These notes report only estimates from a machine-learned model of what the named methods would give, not calculations or measurements. Some random noise has been added.

Our surrogate r2SCAN estimate of the separation energy per unit area (after relaxation, impurity kept on the side that minimizes the energy) for Be(0001) on Mo-terminated rhombohedral MoB2-type MoB2(0001) with a sheet density of 9.6e14 hydrogen atoms per cm² trapped beneath the film (remark: not checked against measurements) is 2.4 J m⁻².
Turning to an extra sulfur atom between lattice sites attached to a dopant-vacancy complex of composition S3V in diamond cubic Si (Fd-3m) (remark: all defects neutral), the surrogate HSE06 interstitial trapping energy amounts to about 2.6 eV.
The surrogate HSE06 value of the pair binding energy for neutral defects (energy released on pairing) for the Bi–Ru complex (Bi_{O}–Ru_{i}) in monoclinic hafnium oxide is about 3.2 eV.
According to surrogate HSE06, the incremental binding energy (separate cluster and interstitial minus the combined complex, all neutral) for an interstitial aluminum atom attached to a vacant site bordered by two Te in substitutional positions in diamond cubic Si (Fd-3m) equals 3.8 eV.
Note on Ge on Y's site next to Te on O's site in cubic Y2O3 (Ia-3): binding energy of the complex for neutral pair from neutral constituents (positive means attraction) with surrogate HSE06 is 1.6 eV.
System: an interstitial scandium atom located at the Ge(110)/Hf boundary (remark: an idealized interface); functional: surrogate r2SCAN; segregation energy (best interface site versus semiconductor bulk, negative values favour pile-up): -2.9 eV.
The short answer is that the surrogate r2SCAN interfacial segregation energy for indium on a host lattice site in the interfacial region of Gd/Si(001) (remark: an idealized interface) is -1.26 eV.
